Surrogate-model predictions for known or invented materials (not simulated directly)

Calculations on TiTa2C2 in Immm with ML-r2SCAN yield a F_vib including zero-point energy at 50 K of 69.0 meV/atom. Calculations on Rh7SnSi2 in No. 139 with ML-r2SCAN yield an ε_2 at 1.5 eV excluding the intraband (Drude) term of 32.7. Calculations on FeCu15Ni3Ag2 in No. 6 with ML-r2SCAN yield a longitudinal speed of sound of 5.00 km/s. With ML-r²SCAN+rVV10, we obtain for hafnium(0001) deposited on diamond-type carbon(110) (remark: this method failed a lab check) an interfacial work of adhesion (bounded above by 2γ of the metal) of 4.28 J/m². With ML-r2SCAN, we obtain for ScPtSb in P-62m an ε_2 at 2 eV excluding the intraband (Drude) term of 18.0. Calculations on CrPd in No. 123 with ML-r2SCAN yield a universal anisotropy index (5G_V/G_R + K_V/K_R − 6) of 1.05. Calculations on TlAsO3 in No. 148 with ML-r²SCAN and r²SCAN+rVV10 yield an ionic dielectric constant ε_ion of 9.6. With ML-r2SCAN, we obtain for Co2RhAl3 in No. 123 a minimum unscreened plasma frequency of 3.38 eV. Calculations on P63/mmc AuSn(10-11) on P21/m V2O5(001) with ML-r²SCAN+rVV10 yield a shortest film–substrate distance of 2.06 Å. Calculations on BaSrS2 in No. 129 with ML-r²SCAN+rVV10 yield a F_vib including zero-point energy at 298 K of -32 meV/atom. Calculations on Cs3CaCe2S6 in No. 12 with ML-r²SCAN+rVV10 yield a ρ × λ (worst axis) of 429 ×10⁻¹⁶ Ω m². With ML-r²SCAN+rVV10, we obtain for RbSnSb in No. 186 a predicted minimum vertical band gap in the presence of SOC of 0.41 eV. With ML-r²SCAN+rVV10, we obtain for Cu2Co3S4 in No. 160 a magnetization of 0.002 T. Calculations on RbSiIO6 in No. 35 with ML-r2SCAN yield a Fröhlich α (electrons) of 2.64. Calculations on PtVSe2 in No. 115 with ML-r²SCAN+rVV10 yield a wavelength at the reflectance minimum of 547 nm. Calculations on BaRu6Sn6 in No. 131 with ML-r2SCAN yield a hyperbolic bandwidth of 0.000 eV.